{"formula": "amorphous Nb46Hf36Ta18 oxide", "xc": "ML-r2SCAN+rVV10", "remark": "a learned potential made the glass", "formation energy [eV/atom]": -3.16}
{"formula": "glassy Zr₀.₅₉Hf₀.₃₅La₀.₀₆O₁.₉₇", "xc": "ML-r2SCAN+rVV10", "remark": "a learned potential made the glass", "formation energy [eV/atom]": -3.70}
{"formula": "glassy In₀.₈₁Nb₀.₁₉O₁.₆₉", "xc": "ML-r2SCAN+rVV10", "remark": "a learned potential made the glass", "formation energy [eV/atom]": -2.05}
{"formula": "glassy Si₀.₄₇La₀.₃₆Hf₀.₁₇O₁.₈₂", "xc": "ML-r2SCAN+rVV10", "remark": "a learned potential made the glass", "formation energy [eV/atom]": -3.43}
{"formula": "amorphous Ni85La11Zr4 oxide", "xc": "ML-r2SCAN+rVV10", "remark": "a learned potential made the glass", "formation energy [eV/atom]": -1.84}
{"formula": "glassy Hf₀.₆₅Sr₀.₂₈Zr₀.₀₇O₁.₇₂", "xc": "ML-r2SCAN+rVV10", "remark": "a learned potential made the glass", "formation energy [eV/atom]": -3.65}
{"formula": "amorphous Si27C37H16N20 at 2.099 g/cm³", "xc": "ML-r2SCAN+rVV10", "remark": "a learned potential made the glass", "formation energy [eV/atom]": -0.09}
{"formula": "glassy Al₀.₄₂Zn₀.₃₅Sn₀.₂₃O₁.₄₄", "xc": "ML-r2SCAN+rVV10", "remark": "a learned potential made the glass", "formation energy [eV/atom]": -2.32}
{"formula": "melt-quenched amorphous Fe₈₃Nb₁₇", "xc": "ML-DFT-r2SCAN", "remark": "a learned potential made the glass", "formation energy [eV/atom]": 0.14}
{"formula": "amorphous Ge40Ga34Mo26 oxide", "xc": "ML-r2SCAN+rVV10", "remark": "a learned potential made the glass", "formation energy [eV/atom]": -1.97}
{"formula": "glassy Hf₀.₅₇Nb₀.₄₁Sc₀.₀₂O₂.₁₉₅", "xc": "ML-r2SCAN+rVV10", "remark": "a learned potential made the glass", "formation energy [eV/atom]": -3.35}
{"formula": "glassy Nb₀.₇₆Sc₀.₁₉Ge₀.₀₅O₂.₂₈₅", "xc": "ML-r2SCAN+rVV10", "remark": "a learned potential made the glass", "formation energy [eV/atom]": -2.96}
{"formula": "amorphous Si92Ba8 oxide", "xc": "ML-r2SCAN+rVV10", "remark": "a learned potential made the glass", "formation energy [eV/atom]": -3.00}
{"formula": "melt-quenched amorphous Co₇₉Sc₉Si₁₂", "xc": "ML-DFT-r2SCAN", "remark": "a learned potential made the glass", "formation energy [eV/atom]": -0.09}
{"formula": "glassy HfAlOxNy (Hf:Al = 59:41, O:N = 89:11)", "xc": "ML-r2SCAN+rVV10", "remark": "a learned potential made the glass", "formation energy [eV/atom]": -3.30}
{"formula": "glassy Al₀.₃₈Sn₀.₂₃Ga₀.₂₂Sc₀.₁₇O₁.₆₁₅", "xc": "ML-r2SCAN+rVV10", "remark": "a learned potential made the glass", "formation energy [eV/atom]": -2.65}
{"formula": "amorphous Si51Na27Co22 oxide", "xc": "ML-r2SCAN+rVV10", "remark": "a learned potential made the glass", "formation energy [eV/atom]": -2.63}
{"formula": "amorphous As29Te62Se9", "xc": "ML-r2SCAN+rVV10", "remark": "a learned potential made the glass", "formation energy [eV/atom]": 0.11}
{"formula": "glassy AlZrLaHfOxNy (Al:Zr:La:Hf = 52:22:21:5, O:N = 61:39)", "xc": "ML-r2SCAN+rVV10", "remark": "a learned potential made the glass", "formation energy [eV/atom]": -2.65}
{"formula": "amorphous Hf35W13Te52", "xc": "ML-r2SCAN+rVV10", "remark": "a learned potential made the glass", "formation energy [eV/atom]": -0.42}
{"formula": "glassy Hf₀.₅Ta₀.₂₅Si₀.₁₈Sc₀.₀₇O₂.₀₉", "xc": "ML-r2SCAN+rVV10", "remark": "a learned potential made the glass", "formation energy [eV/atom]": -3.39}
{"formula": "glassy In₂₆Sn₆₂Te₁₂", "xc": "ML-r2SCAN+rVV10", "remark": "a learned potential made the glass", "formation energy [eV/atom]": 0.05}
{"formula": "glassy Ge₁₄S₃₄Se₅₂", "xc": "ML-r2SCAN+rVV10", "remark": "a learned potential made the glass", "formation energy [eV/atom]": -0.04}
{"formula": "glassy Zr₀.₅₉Bi₀.₃₄P₀.₀₇O₁.₈₆₅", "xc": "ML-r2SCAN+rVV10", "remark": "a learned potential made the glass", "formation energy [eV/atom]": -2.85}
{"formula": "glassy Nb₀.₄₂Te₀.₃Pb₀.₂Si₀.₀₈O₂.₀₁", "xc": "ML-r2SCAN+rVV10", "remark": "a learned potential made the glass", "formation energy [eV/atom]": -2.15}
{"formula": "glassy Ta₀.₄₄La₀.₃₄Hf₀.₁₆Al₀.₀₆O₂.₀₂", "xc": "ML-r2SCAN+rVV10", "remark": "a learned potential made the glass", "formation energy [eV/atom]": -3.44}
{"formula": "amorphous Fe40B56P4", "xc": "ML-DFT-r2SCAN", "remark": "a learned potential made the glass", "formation energy [eV/atom]": 0.03}
{"formula": "amorphous Hf42Ta21Nb19Pb18 oxide", "xc": "ML-r2SCAN+rVV10", "remark": "a learned potential made the glass", "formation energy [eV/atom]": -3.10}
{"formula": "glassy Al₀.₅₁Sr₀.₃K₀.₁₉O₁.₁₆", "xc": "ML-r2SCAN+rVV10", "remark": "a learned potential made the glass", "formation energy [eV/atom]": -3.07}
{"formula": "glassy ZrBaAlOxNy (Zr:Ba:Al = 75:14:11, O:N = 73:27)", "xc": "ML-r2SCAN+rVV10", "remark": "a learned potential made the glass", "formation energy [eV/atom]": -3.01}
{"formula": "glassy Si₀.₄₈La₀.₃₉Sr₀.₁₃O₁.₆₇₅", "xc": "ML-r2SCAN+rVV10", "remark": "a learned potential made the glass", "formation energy [eV/atom]": -3.39}
{"formula": "glassy Ba₃₁La₄₂Se₂₇", "xc": "ML-r2SCAN+rVV10", "remark": "a learned potential made the glass", "formation energy [eV/atom]": -0.98}